Formula & Symmetry & Case & Functional & Remark & Acceptor ionization energy (0/-) [eV] \\
\hline
GaLuAs$_2$ & P3m1, no. 156 & V$_\text{As}$ & ML-r2SCAN with HSE06 band edges & further charges may be stable & 0.53 \\
magnesium aluminate (MgAl$_2$O$_4$) & Pnma, no. 62 & F$_\text{O}$ & ML-HSE06 & further charges may be stable & 6.90 \\
Al16O23 & C2 & C on O's site & ML-r2SCAN with HSE06 band edges & further charges may be stable & 1.70 \\
GaNaF$_4$ & C2/c, no. 15 & V$_\text{Na}$ & ML-r2SCAN with HSE06 band edges & further charges may be stable & 2.27 \\
Ga$_2$Ag$_2$TeSe$_3$ & C2, no. 5 & V$_\text{Se}$ & ML-DD-RSH-CAM & further charges may be stable & 1.30 \\
Cu1 Se7 Si1 Tb3 & P6$_3$ & N-for-Se substitution (NSe) & ML-DD-RSH-CAM & further charges may be stable; 4f levels left out & 0.57 \\
Ti2RhIrAs2 & Pm & Pb on As's site & ML-HSE06 & further charges may be stable & 0.03 \\
C$_5$H$_8$N$_{10}$ & P2$_1$, no. 4 & N$_\text{i}$ & ML-HSE06 & further charges may be stable & 2.85 \\
hexagonal perovskite MgBa$_3$Sb$_2$O$_9$ & - & N$_\text{O}$ & ML-HSE06 & further charges may be stable & 2.07 \\
tuite (Ca$_3$P$_2$O$_8$) & - & Si$_\text{P}$ & ML-HSE06 & further charges may be stable & 1.05 \\
GeSe$_2$O$_6$ & P2$_1$/c, no. 14 & Cl$_\text{O}$ & ML-HSE06 & further charges may be stable & 4.24 \\
Ba2RhNpS6 & C2/m & Np on Rh's site & ML-r2SCAN+rVV10 with HSE06 band edges & further charges may be stable & 1.11 \\
Mg$_3$Se$_2$S & Cc, no. 9 & Co$_\text{Mg}$ & ML-HSE06 & further charges may be stable & 3.29 \\
ReNa$_5$O$_6$ & C2/m, no. 12 & V$_\text{Na}$ & ML-r2SCAN with HSE06 band edges & further charges may be stable & 1.41 \\
Bi$_4$Sb$_2$O$_{11}$ & P-1, no. 2 & W$_\text{Sb}$ & ML-r2SCAN with HSE06 band edges & further charges may be stable & 3.35 \\
Ca$_2$GeSe$_4$ & Pnma, no. 62 & Ge$_\text{Se}$ & ML-HSE06 & further charges may be stable & 2.15 \\
Nb$_2$Ba$_4$TeO$_{12}$ & R3m, no. 160 & Sb$_\text{Te}$ & ML-r2SCAN with HSE06 band edges & further charges may be stable & 0.92 \\
Sn$_3$InMgLiCs$_2$ & C2/m, no. 12 & V$_\text{Cs}$ & ML-HSE06 & further charges may be stable & 0.06 \\
Y3O2F5 & Pnma & F vacancy & ML-DD-RSH-CAM & further charges may be stable & 7.58 \\
ZrBa$_3$S$_5$ & I4/mcm, no. 140 & Zr$_\text{Ba}$ & ML-HSE06 & further charges may be stable & 2.41 \\
monoclinic Bi$_2$Te$_4$O$_{11}$ & - & Sb$_\text{Te}$ & ML-r2SCAN with HSE06 band edges & further charges may be stable & 1.20 \\
AlIn$_3$P$_4$ & P-43m, no. 215 & C$_\text{P}$ & ML-r2SCAN with HSE06 band edges & further charges may be stable & 0.08 \\
CsGe3As3 & Pnma & C on As's site & ML-DD-RSH-CAM & further charges may be stable & 0.23 \\
Ga$_4$Sb$_3$As & P-43m, no. 215 & Mg$_\text{Ga}$ & ML-HSE06 & further charges may be stable & 0.02 \\
Zn$_4$P$_6$N$_{12}$Se & I-43m, no. 217 & N$_\text{i}$ & ML-r2SCAN with HSE06 band edges & further charges may be stable & 3.03 \\
BaAs2O6 & C2/c & Si on As's site & ML-r2SCAN with HSE06 band edges & further charges may be stable & 1.52 \\
PdGeO4 & C2/m & Cl on O's site & ML-r2SCAN+rVV10 with HSE06 band edges & further charges may be stable & 3.00 \\
CuYO$_2$ & R-3m, no. 166 & F$_\text{O}$ & ML-r2SCAN with HSE06 band edges & further charges may be stable & 2.72 \\
GaBa$_2$GeN & P2$_1$/m, no. 11 & Co$_\text{Ge}$ & ML-HSE06 & further charges may be stable & 0.35 \\
Ga2Al2Sb2O9 & Pbam & Sb on Ga's site & ML-r2SCAN with HSE06 band edges & further charges may be stable & 3.44 \\
Al$_2$Ga$_2$As$_2$O$_9$ & Pbam, no. 55 & Be$_\text{Al}$ & ML-HSE06 & further charges may be stable & 0.84 \\
C$_9$H$_{18}$CoN$_3$OS$_2$ & P-1, no. 2 & V$_\text{O}$ & ML-DD-RSH-CAM & further charges may be stable & 4.61 \\